# Learned estimates of DFT results for materials that may not exist

Within ML-r²SCAN+rVV10, (GeO$_{2}$)$_{0.936}$(Bi$_{2}$O$_{3}$)$_{0.064}$ glass (remark: a learned potential made the glass) is found to have a density of 4.20 g/cm^3.

amorphous Si65Al23Ba12 oxynitride with 59% N was studied in ML-r²SCAN+rVV10 (remark: a learned potential made the glass), where its density equals 3.34 g/cm^3.

Si$_{0.48}$Y$_{0.29}$Zr$_{0.23}$O$_{1.396}$N$_{0.306}$ glass was studied in ML-r²SCAN+rVV10 (remark: a learned potential made the glass), where its density equals 4.10 g/cm^3.

Ge$_{15}$As$_{41}$Se$_{44}$ glass was studied in ML-r²SCAN+rVV10 (remark: a learned potential made the glass), where its density equals 4.45 g/cm^3.

(Al$_{2}$O$_{3}$)$_{0.486}$(Nb$_{2}$O$_{5}$)$_{0.349}$(SiO$_{2}$)$_{0.165}$ glass was studied in ML-r²SCAN+rVV10 (remark: a learned potential made the glass), where its density equals 3.77 g/cm^3.

(Al$_{2}$O$_{3}$)$_{0.82}$(La$_{2}$O$_{3}$)$_{0.18}$ glass was studied in ML-r²SCAN+rVV10 (remark: a learned potential made the glass), where its density equals 3.90 g/cm^3.

amorphous Ge49Sb20Te31 was studied in ML-r²SCAN+rVV10 (remark: a learned potential made the glass), where its density equals 5.61 g/cm^3.

non-crystalline Fe$_{88}$Ga$_{6}$P$_{6}$ was studied in ML-r²SCAN (remark: a learned potential made the glass), where its density equals 7.48 g/cm^3.

amorphous Si64B30Hf6 oxide was studied in ML-r²SCAN+rVV10 (remark: a learned potential made the glass), where its density equals 2.46 g/cm^3.

amorphous 29.9Al2O3-42.9HfO2-27.3ZrO2 (mol%) was studied in ML-r²SCAN+rVV10 (remark: a learned potential made the glass), where its density equals 6.13 g/cm^3.

Si$_{17}$As$_{5}$Te$_{17}$Se$_{61}$ glass was studied in ML-r²SCAN+rVV10 (remark: a learned potential made the glass), where its density equals 4.09 g/cm^3.

Within ML-r²SCAN+rVV10, (SiO$_{2}$)$_{0.511}$(MgO)$_{0.378}$(La$_{2}$O$_{3}$)$_{0.061}$(K$_{2}$O)$_{0.05}$ glass (remark: a learned potential made the glass) is found to have a density of 3.19 g/cm^3.

Within ML-r²SCAN+rVV10, (HfO$_{2}$)$_{0.452}$(Al$_{2}$O$_{3}$)$_{0.19}$(ZrO$_{2}$)$_{0.357}$ glass (remark: a learned potential made the glass) is found to have a density of 6.58 g/cm^3.

Within ML-r²SCAN+rVV10, amorphous Sb23Te57S20 (remark: a learned potential made the glass) is found to have a density of 5.35 g/cm^3.

(ZnO)$_{0.422}$(SnO$_{2}$)$_{0.335}$(Ga$_{2}$O$_{3}$)$_{0.143}$(Al$_{2}$O$_{3}$)$_{0.099}$ glass was studied in ML-r²SCAN+rVV10 (remark: a learned potential made the glass), where its density equals 5.50 g/cm^3.

Within ML-r²SCAN, amorphous W46Ca34Ti15Mo5 (remark: a learned potential made the glass) is found to have a density of 7.49 g/cm^3.

(Al$_{2}$O$_{3}$)$_{0.481}$(CaO)$_{0.519}$ glass was studied in ML-r²SCAN+rVV10 (remark: a learned potential made the glass), where its density equals 2.95 g/cm^3.

Within ML-r²SCAN+rVV10, (ZnO)$_{0.684}$(Ga$_{2}$O$_{3}$)$_{0.158}$(In$_{2}$O$_{3}$)$_{0.158}$ glass (remark: a learned potential made the glass) is found to have a density of 5.84 g/cm^3.

non-crystalline Fe$_{61}$Al$_{14}$Si$_{19}$P$_{6}$ was studied in ML-r²SCAN (remark: a learned potential made the glass), where its density equals 6.16 g/cm^3.

Within ML-r²SCAN+rVV10, amorphous Cu66Ba34 oxynitride with 42% N (remark: a learned potential made the glass) is found to have a density of 5.44 g/cm^3.

Within ML-r²SCAN+rVV10, (HfO$_{2}$)$_{0.93}$(Nb$_{2}$O$_{5}$)$_{0.07}$ glass (remark: a learned potential made the glass) is found to have a density of 8.83 g/cm^3.

Within ML-r²SCAN, non-crystalline Ni$_{54}$Ti$_{29}$Nb$_{10}$B$_{7}$ (remark: a learned potential made the glass) is found to have a density of 7.30 g/cm^3.

Cr$_{23}$Si$_{62}$B$_{15}$ glass was studied in ML-r²SCAN (remark: a learned potential made the glass), where its density equals 4.48 g/cm^3.

Within ML-r²SCAN+rVV10, Hf$_{0.41}$Y$_{0.32}$W$_{0.27}$O$_{0.844}$N$_{0.844}$ glass (remark: a learned potential made the glass) is found to have a density of 7.91 g/cm^3.